Values estimated by a neural network:

TiP2O7 (titanium(IV) pyrophosphate) (C2/c), (11-2) slab; ML-r²SCAN; ionization energy: 8.50 eV
Hf13Sc3N16 (Pm-3m), neutral point defect V_N, N-rich regime; ML-r²SCAN; defect formation energy: 2.64 eV
SrVF7 (P2_1/m); ML-r²SCAN; E_form: -3.42 eV/atom
amorphous SiZrOxNy (Si:Zr = 89:11, O:N = 47:53); ML-r2SCAN with HSE06's shift (remark: a learned potential made the glass; this method failed a lab check); predicted Eg (Tauc): 3.81 eV
LaZrTaO6 (P312); ML-r²SCAN; optical dielectric constant: 4.22
Ca2Pt4SnSb3 (I-43d); ML-r²SCAN; intraband plasma frequency: 3.90 eV
interface of cadmium telluride with zinc telluride, (001) orientation, at the in-plane lattice constant of CdTe; ML-HSE06+SOC (remark: this method failed a lab check); barrier height for holes going from the first layer to the second layer: -0.21 eV
Li2Mo2O7 (P-1), Cl on O's site, in the growth that favours it most; ML-r2SCAN with HSE06 band edges (remark: further charges may be stable); defect formation energy at mid-gap: 0.70 eV